# Output of a DFT surrogate (not calculations)

Task: estimate the ML-HSE06 with spin–orbit coupling result for the interface of AlPSb (Sb fraction 0.3125) with CdMgS (Cd fraction 0.625), (001) orientation, at the in-plane lattice constant of Al₀.₅₆₂₅Ga₀.₄₃₇₅P (remark: this method failed a lab check).
Answer: valence band offset (first layer relative to the second layer) 1.82 eV